Values estimated by a neural network for known or invented materials:

According to ML-DFT (r2SCAN), amorphous Ge81V19 oxide (remark: a learned potential made the glass) has an E_form of -2.2 eV atom⁻¹. At the ML-DFT (r2SCAN) level, a-Zn30.4Y18.6O36.2N14.8 (remark: a learned potential made the glass) shows an E_form of -1.9 eV atom⁻¹. At the ML-r2SCAN+D3 level, a-Te-Ge-P (26 at.% Ge and 7 at.% P, balance Te) (remark: a learned potential made the glass) shows an E_form of 0.1 eV atom⁻¹. At the ML-r2SCAN+D3 level, a-Te-Ge-Se-Si (10 at.% Ge, 8 at.% Se and 7 at.% Si, balance Te) (remark: a learned potential made the glass) shows an E_form of 0.0 eV atom⁻¹. According to ML-r2SCAN+D3, a-As-Te-Si (32 at.% Te and 19 at.% Si, balance As) (remark: a learned potential made the glass) has an E_form of 0.1 eV atom⁻¹. According to ML-DFT (r2SCAN), amorphous Se81Al19 oxide (remark: a learned potential made the glass) has an E_form of -1.7 eV atom⁻¹. According to ML-r2SCAN+D3, a-Se-Ge-Sn (16 at.% Ge and 9 at.% Sn, balance Se) (remark: a learned potential made the glass) has an E_form of -0.1 eV atom⁻¹. According to ML-DFT (r2SCAN), a-Si-Al-Ti-O (cation ratio Si:Al:Ti = 89:6:5) (remark: a learned potential made the glass) has an E_form of -2.9 eV atom⁻¹. According to ML-r2SCAN+D3, a-Se-As-S (36 at.% As and 14 at.% S, balance Se) (remark: a learned potential made the glass) has an E_form of 0.0 eV atom⁻¹. At the ML-r2SCAN+D3 level, a-Se-As-S (25 at.% As and 10 at.% S, balance Se) (remark: a learned potential made the glass) shows an E_form of 0.0 eV atom⁻¹. At the ML-DFT (r2SCAN) level, a-Si16Ti15.6La3.1O60.1N5.2 (remark: a learned potential made the glass) shows an E_form of -2.9 eV atom⁻¹. At the ML-DFT (r2SCAN) level, a-Si-Al-Mg-O (cation ratio Si:Al:Mg = 77:16:7) (remark: a learned potential made the glass) shows an E_form of -2.9 eV atom⁻¹. According to ML-r2SCAN+D3, a-As-S-Ge-N (37 at.% S, 18 at.% Ge and 6 at.% N, balance As) (remark: a learned potential made the glass) has an E_form of -0.1 eV atom⁻¹. According to ML-r2SCAN+D3, a-Se-Sb (16 at.% Sb, balance Se) (remark: a learned potential made the glass) has an E_form of 0.0 eV atom⁻¹. According to ML-r2SCAN+D3, a-Se-As-Ga (16 at.% As and 11 at.% Ga, balance Se) (remark: a learned potential made the glass) has an E_form of -0.1 eV atom⁻¹. According to ML-DFT (r2SCAN), amorphous silicon tantalum magnesium oxide (Si0.51Ta0.3Mg0.19O1.96) (remark: a learned potential made the glass) has an E_form of -2.9 eV atom⁻¹. According to ML-DFT (r2SCAN), a-Si32.7Sr5.3O44.6N17.4 (remark: a learned potential made the glass) has an E_form of -2.4 eV atom⁻¹. According to ML-DFT (r2SCAN), amorphous silicon tantalum lanthanum oxide (Si0.48Ta0.32La0.2O2.06) (remark: a learned potential made the glass) has an E_form of -3.1 eV atom⁻¹. According to ML-DFT (r2SCAN), amorphous lanthanum silicon aluminum oxide (La0.59Si0.28Al0.13O1.64) (remark: a learned potential made the glass) has an E_form of -3.5 eV atom⁻¹. At the ML-DFT (r2SCAN) level, amorphous Sb67Al28Ti5 oxide (remark: a learned potential made the glass) shows an E_form of -2.2 eV atom⁻¹. At the ML-r2SCAN+D3 level, a-Se-Ge-Ga (38 at.% Ge and 13 at.% Ga, balance Se) (remark: a learned potential made the glass) shows an E_form of -0.2 eV atom⁻¹. According to ML-DFT (r2SCAN), a-Si-Nb-O (cation ratio Si:Nb = 88:12) (remark: a learned potential made the glass) has an E_form of -2.9 eV atom⁻¹. At the ML-DFT (r2SCAN) level, SiO₂–La₂O₃ glass (67.5 mol% SiO₂, 32.5 mol% La₂O₃) (remark: a learned potential made the glass) shows an E_form of -3.4 eV atom⁻¹. According to ML-r2SCAN+D3, a-Se-Sb-Ge (16 at.% Sb and 2 at.% Ge, balance Se) (remark: a learned potential made the glass) has an E_form of 0.0 eV atom⁻¹. At the ML-DFT (r2SCAN) level, amorphous La58Si31Ta11 oxynitride with 40% N (remark: a learned potential made the glass) shows an E_form of -2.6 eV atom⁻¹. According to ML-DFT (r2SCAN), a-Si29.9Mg9.4O43.7N17 (remark: a learned potential made the glass) has an E_form of -2.3 eV atom⁻¹. According to ML-r2SCAN+D3, a-Se-Si-Ge (15 at.% Si and 6 at.% Ge, balance Se) (remark: a learned potential made the glass) has an E_form of -0.2 eV atom⁻¹. According to ML-DFT (r2SCAN), a-Si28.5Sc5.9Y4.7O37.2N23.8 (remark: a learned potential made the glass) has an E_form of -2.3 eV atom⁻¹. At the ML-DFT (r2SCAN) level, amorphous magnesium silicon oxide (Mg0.69Si0.31O1.31) (remark: a learned potential made the glass) shows an E_form of -2.9 eV atom⁻¹. According to ML-DFT (r2SCAN), amorphous Ga74Si24Ta2 oxide (remark: a learned potential made the glass) has an E_form of -2.5 eV atom⁻¹. According to ML-r2SCAN+D3, a-Te-Ga-As (14 at.% Ga and 13 at.% As, balance Te) (remark: a learned potential made the glass) has an E_form of 0.0 eV atom⁻¹. According to ML-DFT (r2SCAN), amorphous aluminum silicon yttrium oxide (Al0.48Si0.37Y0.15O1.685) (remark: a learned potential made the glass) has an E_form of -3.2 eV atom⁻¹.